* Fm-3m Al (111) on R3c BiFeO3 (11-20): ML-r2SCAN+rVV10 with HSE06 band edges (remark: this method failed a lab check) Ec − EF at the interface 0.9 eV
* Fm-3m NiSi2 (110) on P-3m1 BaMg2Sb2 (0001): ML-r2SCAN+rVV10 with HSE06 band edges (remark: this method failed a lab check) Ec − EF at the interface 0.6 eV